1. Sr2Sn3Pt2Ga (Cm): ML-r2SCAN Debye temperature θD 214 K
2. MoRhO4 (P21/m): ML-r2SCAN+U Debye temperature θD 534 K
3. Ba3CaBi2O9 (Immm): ML-r2SCAN Debye temperature θD 384 K
4. CaAgScF6 (P-31c): ML-r2SCAN Debye temperature θD 271 K
5. Ba2SrGa6 (P6/mmm): ML-r2SCAN Debye temperature θD 264 K
6. MgTi3BiP2Pd4 (Pm): ML-r2SCAN Debye temperature θD 308 K
7. Al5SbF8 (I-4): ML-r2SCAN Debye temperature θD 266 K
8. EuSi2 (europium disilicide) (I41/amd): ML-r2SCAN Debye temperature θD 345 K
9. Sc4BS3 (I4/mmm): ML-r2SCAN Debye temperature θD 599 K
10. Sr5Bi3O (I4/mcm): ML-r2SCAN+rVV10 Debye temperature θD 203 K
11. GaMoO4 (Cmmm): ML-r2SCAN+U Debye temperature θD 653 K
12. Sr5Pb3 (I4/mcm): ML-r2SCAN Debye temperature θD 174 K
13. BaZn2YSi (I4mm): ML-r2SCAN Debye temperature θD 275 K
14. La6AsN5 (C2/m): ML-r2SCAN+rVV10 Debye temperature θD 358 K
15. SePd2ZnSi2 (P-3m1): ML-r2SCAN Debye temperature θD 218 K
16. TmAuY (F-43m): ML-r2SCAN Debye temperature θD 182 K
17. Y3In3Te8Pd4 (P-62m): ML-r2SCAN Debye temperature θD 192 K
18. Y3RhIr2Ti2Sn (Amm2): ML-r2SCAN Debye temperature θD 257 K
19. NbPd6Mg (P4/mmm): ML-r2SCAN Debye temperature θD 366 K
20. PtAuZnGa3 (P4/nmm): ML-r2SCAN Debye temperature θD 178 K
21. TiTaW6Hg (R-3m): ML-r2SCAN Debye temperature θD 306 K
22. TbTe (P-3m1): ML-r2SCAN+rVV10 Debye temperature θD 193 K
23. YRhPdSi2 (I-4m2): ML-r2SCAN Debye temperature θD 406 K
24. Mg3SiPN5 (P212121): ML-r2SCAN+rVV10 Debye temperature θD 841 K